Within ML-r2SCAN+rVV10, Bi7ScSe5 (Cmcm, #63) is found to have a cohesive energy of 3.22 eV atom⁻¹.
Within ML-r²SCAN, BaOs6Sb2SrTi2Y6 (P4/nmm, #129) is found to have a cohesive energy of 5.74 eV atom⁻¹.
CaEr2K2O11Si3 (C222_1, #20) was studied in ML-r2SCAN+rVV10, where its cohesive energy equals 6.42 eV atom⁻¹.
Within ML-r²SCAN, Mg3Ga2 (P4/mbm) is found to have a cohesive energy of 2.28 eV atom⁻¹.